non-crystalline Si-Te-Sb (40 at.% Te and 19 at.% Sb, balance Si)
functional: ML-r2SCAN+D3
remark: a learned potential made the glass
predicted E_g (without band tails): 1.19 eV

interface between Ga(010) and rock salt-structured VN(001)
functional: ML-r2SCAN+rVV10
remark: this method failed a lab check
ideal work of separation (W_sep): 1.19 J/m^2

Ti3Ga (P21/m), (001) surface
functional: an ML model of the study of adsorption in HSE06 (starting from r2SCAN's structures)
adsorption energy E_ads of H at the HSE06 level: -1.28 eV

InCr2BiO6 (R3), evaluated at temperature T = 300 K
functional: ML-r2SCAN+U
isotopically pure lattice thermal conductivity: 7.4 W m-1 K-1

V2Cu (Amm2), vanadium hopping between interstitial positions, path: the easiest
functional: ML-r2SCAN on a learned potential's paths
diffusion energy barrier: 0.24 eV

B4Ag2O9 (P-421c)
functional: ML-r2SCAN+U
predicted energy band gap: 0.72 eV

S10H14O2 (P2_1/c)
functional: ML-r2SCAN+rVV10
effective hole mass: 5.5 mₑ

W10Se19 (Imm2)
functional: ML-DFT-HSE06
predicted energy band gap: 1.37 eV

Cu2CdSnSe2S2 (C2), Pt on Sn's site
functional: ML-DFT-HSE06
remark: further charges may be stable
(0/−1) level relative to the valence band maximum: 0.52 eV

ZnAl2Se4(100) [I-4]/Ba3MgNb2O9(01-11) [P-3m1] heterojunction
functional: ML-r2SCAN+rVV10 with HSE06 band edges
VBO (ZnAl2Se4 − Ba3MgNb2O9): -0.89 eV

AuTa2 (P4/nmm)
functional: ML-DFT-HSE06
predicted energy band gap: 0.00 eV

Si(001)–ScNi2Ga interface
functional: ML-r2SCAN with HSE06 band edges
remark: this method failed a lab check
Schottky barrier height for electrons: 0.23 eV

Pa3Sr2O9 (I23), O vacancy hopping, path: the easiest
functional: ML-r2SCAN on a learned potential's paths
diffusion energy barrier: 1.12 eV

ZnIn2 (Fd-3m)
functional: ML-PBEsol with spin–orbit coupling
ρ(300 K): 14.0 micro-ohm cm

AlAgS2 (I-43m), point defect Al_S
functional: ML-r2SCAN with HSE06 band edges
remark: further charges may be stable
(0/−1) level relative to the valence band maximum: 2.29 eV

Si0.4375Ge0.5625/Zn0.5Mg0.5S0.875Te0.125 interface, (001) orientation, at the in-plane lattice constant of GaAs0.5625P0.4375
functional: ML-HSE06 with spin–orbit coupling
remark: this method failed a lab check
CBO (Zn0.5Mg0.5S0.875Te0.125 − Si0.4375Ge0.5625): 0.23 eV

a-Sn-Ge-Ga (39 at.% Ge and 17 at.% Ga, balance Sn)
functional: ML-r2SCAN with HSE06's shift
remark: a learned potential made the glass; this method failed a lab check
predicted Tauc band gap: 0.29 eV

(101) Pt4In4Ba3 surface (Immm)
functional: ML-DFT-r2SCAN
E_vac − E_F: 2.46 eV

(001) CuP2 surface (P2_1/c), from the bulk band edges
functional: ML-DFT-HSE06
ionisation energy: 5.30 eV

amorphous Ge25Al7S32Se36
functional: an ML model of a learned potential
ρ_mass: 3.27 g/cc

Ba2LaAg5S6 (C2/m), Mn on La's site
functional: ML-r2SCAN with HSE06 band edges
remark: further charges may be stable
(0/−1) level relative to the valence band maximum: 0.43 eV

monolayer ZrNCl on VN(100)
functional: ML-r2SCAN+rVV10 with HSE06 band edges
remark: this method failed a lab check
Schottky barrier height for electrons: 0.09 eV

SnTc2Br6 (P3), (2-1-11) surface
functional: ML-DFT-r2SCAN
E_surf: 0.06 J/m^2

Cs2HBr (R3m)
functional: ML-r2SCAN+rVV10
average electron effective mass: 0.60 mₑ